The following values are all machine-learning estimates of the named functional's results, rather than calculations or measurements. Some random noise has been added.

In the surrogate r2SCAN+rVV10 description of the Pd(111)/wurtzite-type BeO(10-10) boundary decorated with boron at 0.55 monolayer coverage (remark: this method failed a lab check: a work of adhesion's change between two substrates), the interfacial work of separation (both surfaces relaxed, impurity retained by the one that binds it more strongly) is 0.5 J m⁻².
With the surrogate HSE functional, the binding energy E_b (positive means attraction) for neutral defects for a vacancy of Ge next to Y on Ge's site in diamond-cubic Ge (Fd-3m) works out to 3.0 eV.
We consider the RuAl(110)-on-α-MoB-type WB(112) interface carrying carbon at a coverage of 0.83 ML (remark: not checked against measurements), for which the surrogate r²SCAN relaxed work of separation (impurity left on the energetically preferred surface) is 2.51 J m⁻².
Next is substitutional boron on the Si site at the plane of contact between Al and Si(111) (remark: an idealized interface), where surrogate r²SCAN puts the energy of segregation (dopant at the optimal interface site minus dopant in the semiconductor) at -0.2 eV.
Within the surrogate HSE approximation, the association energy (neutral pair from neutral constituents, > 0 is attractive) for the (Br_O + P_O) complex in ordered Hf0.5Zr0.5O2 (#7, an ordered alloy) takes the value 3.6 eV.
